At the ML-r2SCAN, against HSE06's band edges level, Ni at the Ga position (Ni$_{\mathrm{Ga}}$) in InGaP$_2$ (I-42d) shows an energy separation between the deepest defect level and the nearest band edge of 0.6 eV. At the ML-r2SCAN, against HSE06's band edges level, As at the Se position (As$_{\mathrm{Se}}$) in Ga$_2$Se$_3$ (gallium(III) selenide) (Cc) shows an energy separation between the deepest defect level and the nearest band edge of 0.6 eV. At the ML-r2SCAN, against HSE06's band edges level, H at an interstitial site (H$_{\mathrm{i}}$) in Sc$_2$Si$_2$O$_7$ (scandium disilicate) (Fd-3m) shows an energy separation between the deepest defect level and the nearest band edge of 1.8 eV. At the ML-r2SCAN+rVV10, against HSE06's band edges level, Sc at the Ge position (Sc$_{\mathrm{Ge}}$) in GeCN$_3$H$_6$I$_3$ (P2$_1$/c) shows an energy separation between the deepest defect level and the nearest band edge of 1.0 eV. At the ML-r2SCAN, against HSE06's band edges level, C on O's site in La2O2(O2) (C2/m) shows an energy separation between the deepest defect level and the nearest band edge of 2.5 eV. At the ML-r2SCAN+rVV10, against HSE06's band edges level, Ga at an interstitial site (Ga$_{\mathrm{i}}$) in Be$_3$CdSe$_4$ (P-43m) shows an energy separation between the deepest defect level and the nearest band edge of 1.3 eV. At the ML-r2SCAN+rVV10, against HSE06's band edges level, a S-site vacancy (V$_{\mathrm{S}}$) in LiSnPS (Pca2$_1$) shows an energy separation between the deepest defect level and the nearest band edge of 0.8 eV. According to ML-r2SCAN, against HSE06's band edges, H at an interstitial site (H$_{\mathrm{i}}$) in BaCa$_2$Be$_6$Zn$_3$O$_{12}$ (Fdd2) has an energy separation between the deepest defect level and the nearest band edge of 1.4 eV. According to ML-r2SCAN+rVV10, against HSE06's band edges, H at an interstitial site (H$_{\mathrm{i}}$) in CdHg$_2$MgTe$_4$ (I-4) has an energy separation between the deepest defect level and the nearest band edge of 0.24 eV. According to ML-r2SCAN, against HSE06's band edges, H at an interstitial site (H$_{\mathrm{i}}$) in LiNbO$_3$ (lithium niobate) (Pna2$_1$) has an energy separation between the deepest defect level and the nearest band edge of 0.5 eV. At the ML-r2SCAN+rVV10, against HSE06's band edges level, O at an interstitial site (O$_{\mathrm{i}}$) in HgCd$_3$S$_4$ (P-43m) shows an energy separation between the deepest defect level and the nearest band edge of 0.44 eV. According to ML-r2SCAN+rVV10, against HSE06's band edges, Te at the I position (Te$_{\mathrm{I}}$) in Li$_2$CuI$_3$ (Cmc2$_1$) has an energy separation between the deepest defect level and the nearest band edge of 1.5 eV.